Surrogate-model predictions

{"compound": "bixbyite Sc2O3", "system": "interstitial Co atoms carrying total charge 0", "method": "surrogate HSE06", "migration energy [eV]": 0.82}